Machine-learning estimates, not calculations

F-43m GaAs(111)B on Fm-3m Li2S(111); estimated r2SCAN+rVV10; ideal work of separation: 0.8 J/m²
BiGaO3(001) (Pcca)/TcP3(100) (Pnma) interface; estimated r2SCAN+rVV10; ideal work of separation: 1.1 J/m²
ScSb(100) (Fm-3m)/BaO(100) (Fm-3m) interface; estimated r2SCAN+rVV10 (remark: this method failed a lab check: work of separation); ideal work of separation: 0.5 J/m²
Pa-3 PtAs2(110) on Fm-3m SnF3(110); estimated r2SCAN+rVV10; ideal work of separation: 0.6 J/m²
Co2MnSi(111) (Fm-3m)/SrMg(111) (Pm-3m) interface; estimated r2SCAN+rVV10; ideal work of separation: 2.7 J/m²
Te(10-10) (P3121)/Cu2CdSnTe4(001) (I-42m) interface; estimated r2SCAN+rVV10; ideal work of separation: 0.3 J/m²
RuGa2(001) (Fddd)/LaCuOSe(101) (P4/nmm) interface; estimated r2SCAN+rVV10; ideal work of separation: 1.4 J/m²
Ti3Se4(11-20) (P63/m)/GeTe(111) (Fm-3m) interface; estimated r2SCAN+rVV10 (remark: this method failed a lab check: work of separation); ideal work of separation: 0.4 J/m²
Pm-3m TbHg(100) on Fm-3m Pt(111); estimated r2SCAN+rVV10; ideal work of separation: 4.8 J/m²
La(001) on LiAlO2(100) (γ-LiAlO2 structure); estimated r2SCAN+rVV10 (remark: this method failed a lab check: a work of adhesion's change between two substrates); ideal work of separation: 0.5 J/m²
Ta2C(0001) (anti-CdI2 type) with a La(001) overlayer; estimated r2SCAN+rVV10 (remark: this method has passed no lab check, and failed one on pairs that react); ideal work of separation: 3 J/m²
Pd4S(110) (P-421c)/Nb5Te4(110) (I4/m) interface; estimated r2SCAN+rVV10; ideal work of separation: 2.2 J/m²
P4/mbm V3B2(201) on R32 Ni3S2(01-12); estimated r2SCAN+rVV10; ideal work of separation: 4.4 J/m²
P-6m2 LiPd(10-11) on Fd-3m NdPt2(110); estimated r2SCAN+rVV10; ideal work of separation: 2.6 J/m²
TiSi2(010) (Fddd)/VNi3(112) (I4/mmm) interface; estimated r2SCAN+rVV10; ideal work of separation: 4.2 J/m²
P-6m2 MoP(0001) on P-62m Pd2Si(11-21); estimated r2SCAN+rVV10; ideal work of separation: 4 J/m²
MoO2(100) (P21/c)/V2GaC(0001) (P63/mmc) interface; estimated r2SCAN+rVV10; ideal work of separation: 3.7 J/m²
P-3m1 SiTe2(0001) on Fm-3m SrO(100); estimated r2SCAN+rVV10 (remark: this method failed a lab check: work of separation); ideal work of separation: 0.4 J/m²
R-3 La4Ti3O12(0001) on Pnma SrCaSi(001); estimated r2SCAN+rVV10; ideal work of separation: 1.1 J/m²
WC(10-10) (P-6m2)/Sr3P4(010) (Fdd2) interface; estimated r2SCAN+rVV10 (remark: this method failed a lab check: work of separation); ideal work of separation: 1.7 J/m²
CoGa(110) (Pm-3m)/KLaTe2(11-20) (R-3m) interface; estimated r2SCAN+rVV10 (remark: this method failed a lab check: work of separation); ideal work of separation: 1 J/m²
R-3c InBO3(10-11) on P21/m TiS3(001); estimated r2SCAN+rVV10; ideal work of separation: 0.3 J/m²
P4/mmm FePt(101) on P-3m1 Sm2O2S(01-11); estimated r2SCAN+rVV10 (remark: this method failed a lab check: work of separation); ideal work of separation: 1.5 J/m²
Mo3Si(111) (Pm-3n)/RbSmO2(0001) (R-3m) interface; estimated r2SCAN+rVV10 (remark: this method failed a lab check: work of separation); ideal work of separation: 0.6 J/m²
MoGe2(001) (Pnma)/Ta2C(01-11) (P-3m1) interface; estimated r2SCAN+rVV10; ideal work of separation: 3.7 J/m²
I4/mmm MoSi2(101) on F-43m GaSb(110); estimated r2SCAN+rVV10 (remark: this method failed a lab check: work of separation); ideal work of separation: 1.5 J/m²
YRh2(111) (Fd-3m)/TmOI(001) (P4/nmm) interface; estimated r2SCAN+rVV10 (remark: this method failed a lab check: work of separation); ideal work of separation: 1 J/m²
SiSe2(010) (Ibam)/ZrOS(100) (P213) interface; estimated r2SCAN+rVV10; ideal work of separation: 0.7 J/m²
Al(111) (Fm-3m)/MgSiAs2(001) (I-42d) interface; estimated r2SCAN+rVV10 (remark: this method failed a lab check: work of separation); ideal work of separation: 1.2 J/m²
NbPd3(001) (I4/mmm)/Cu3Sn(001) (Pmmn) interface; estimated r2SCAN+rVV10; ideal work of separation: 3.3 J/m²
Zr-terminated ZrB2(0001) (aluminium diboride type) with a Pt(111) overlayer; estimated r2SCAN+rVV10 (remark: this method has passed no lab check, and failed one on pairs that react); ideal work of separation: 6.1 J/m²
I4/mcm CuAl2(101) on P63/mmc TiSe(10-10); estimated r2SCAN+rVV10; ideal work of separation: 1.2 J/m²